Note: every value here is a machine-learned estimate of the named method's result; none was calculated or measured. Some random noise has been added.

Checked the surrogate r2SCAN+rVV10 impurity-modified work of separation for the Ag(111)/RuO2(101) (rutile structure) interface with B at a coverage of 0.92 ML (remark: this method has passed no lab check, and failed one on pairs that react) and got about 1.34 J/m².
The table lists the surrogate r2SCAN+rVV10 relaxed work of separation for Co(0001) on HfO2(111) (baddeleyite structure) with 10.3 atoms of O per square nanometre between them (remark: this method failed a lab check: a work of adhesion's change between two substrates) as about 0.7 J/m2.
Surrogate r2SCAN puts the relaxed separation work (lower of the values for leaving the impurity on the film or on the substrate) for the TiN(001)-on-Al2O3(0001) (corundum structure) interface carrying C at a coverage of 0.38 ML (remark: not checked against measurements) at about 0.7 J/m².
The surrogate r2SCAN+rVV10 functional places the relaxed separation work for TiN(110) (rock salt structure) coated with Ag(001), with N at 0.78 monolayer coverage at the boundary (remark: this method has passed no lab check, and failed one on pairs that react) at 1.69 J/m².
With exchange and correlation described by surrogate r2SCAN+rVV10, the interfacial work of separation (both surfaces relaxed, impurity retained by the one that binds it more strongly) for the Sn(100)/Co-ended CoSi(111) (FeSi structure) interface after the addition of C at 4.5 atoms per nm² (remark: this method has passed no lab check, and failed one on pairs that react) is 1.56 J/m2.
For Tl(0001) in contact with NbB(111) (CrB structure) across an interface containing 0.38 ML of N (remark: not checked against measurements), surrogate r2SCAN gives the relaxed work of adhesion as about 1.19 J/m2.
According to surrogate r2SCAN+rVV10, the film-substrate work of separation (including relaxation, with the impurity remaining on the surface where it is more stable) for Cu(111) bonded to Co2Si-type Ni2Si(210) with 9.7e14 Cl atoms per square centimetre in between (remark: this method has passed no lab check, and failed one on pairs that react) equals about 1.1 J/m².
Surrogate r2SCAN+rVV10 puts the work of separation after relaxation for an interface holding S at a coverage of 0.89 ML between Ta(110) and Al2O3(100) (β-gallia structure) (remark: this method failed a lab check: a work of adhesion's change between two substrates) at 0.36 J/m².
The surrogate r2SCAN+rVV10 value of the relaxed separation work for Au(001) bonded to rhombohedral MoB2-type MoB2(10-14) with B at an areal density of 10.0 nm^-2 in between (remark: this method has passed no lab check, and failed one on pairs that react) is 2.0 J/m².
For Cu(001) in contact with ZnO(10-10) (wurtzite structure) across an interface containing O at 0.31 monolayer coverage (remark: not checked against measurements), we find the surrogate r2SCAN work of separation after relaxation to be 0.9 J/m2.
For an overlayer of Cu(001) on RuB2(110) (ruthenium diboride structure) with 13.7 atoms of Cl per square nanometre at the buried interface (remark: this method has passed no lab check, and failed one on pairs that react), the interfacial work of separation (both surfaces relaxed, impurity retained by the one that binds it more strongly) at the surrogate r2SCAN+rVV10 level of theory is 2.26 J/m2.
For an interface holding 6.0 atoms/nm² of O between Au(001) and Hf-ended SrHfO3(101) (orthorhombic perovskite structure) (remark: not checked against measurements), the surrogate r2SCAN relaxed adhesion energy (work per area to split the interface, minimized over which surface keeps the impurity) is 1.12 J/m2.
When B-type pentoxide-type Ta2O5(111) covered first with S at 0.12 monolayer coverage and then with Ir(111) (remark: not checked against measurements) is treated with surrogate r2SCAN, the relaxed work of separation (cost per unit area of detaching the film, with the impurity on the more favourable face) is 0.13 J/m2.
The short answer is that the surrogate r2SCAN+rVV10 relaxed work of separation (impurity left on the energetically preferred surface) for a film of Sb(0001) on Sr-ended SrMoO3(001) (cubic perovskite structure) with an amount of S equivalent to 2.00 ML at the interface (remark: this method has passed no lab check, and failed one on pairs that react) is 0.5 J/m².
